Estimates for ideal, clean interfaces

formula; theory; remark; W_sep [J/m^2]
Au(110) grown on V5Si3(100); ML-predicted r2SCAN+rVV10; -; 3.7
Pnma Cr3C2(001) on Cmcm ZrGe2(010); ML-predicted r2SCAN+rVV10; -; 4.3
RhSi(111) grown on hexagonal GaN(0001)B; ML-predicted r2SCAN+rVV10; this method failed a lab check: work of separation; 3.6
Pnma LaRhO3(001) on R-3 CaSnO3(10-14); ML-predicted r2SCAN+rVV10; -; 2.1
Fm-3m ScS(100) on Pnma Sr3SiO(010); ML-predicted r2SCAN+rVV10; this method failed a lab check: work of separation; 0.9
Hf3AlN(001) grown on RbAgO(101); ML-predicted r2SCAN+rVV10; this method failed a lab check: work of separation; 2.4
Al(001) bonded to Ni2Si(101) (Co2Si structure); ML-predicted r2SCAN+rVV10; this method has passed no lab check, and failed one on pairs that react; 3.2
PtSe2(0001) grown on BaS(100); ML-predicted r2SCAN+rVV10; this method failed a lab check: work of separation; 0.4
ErSb(100) grown on MoO3(100); ML-predicted r2SCAN+rVV10; this method failed a lab check: work of separation; 1.1
CuAu(101) bonded to PtSi(111) (MnP structure); ML-predicted r2SCAN+rVV10; this method has passed no lab check, and failed one on pairs that react; 2.3
CdCl2(0001) grown on Ag2ZnSiS4(010); ML-predicted r2SCAN+rVV10; -; 0.3
Ta2O5(100) grown on ZnAl2O4(111); ML-predicted r2SCAN+rVV10; -; 2.3
ZnGa2O4(100) grown on SnF3(100); ML-predicted r2SCAN+rVV10; -; 1.5
Pnma LaRhO3(110) on Pnnm FeP2(001); ML-predicted r2SCAN+rVV10; -; 3
Si(110) grown on Bi2S3(100); ML-predicted r2SCAN+rVV10; -; 1.2
CaWO4(001) grown on MnS(100); ML-predicted r2SCAN+rVV10; -; 0.9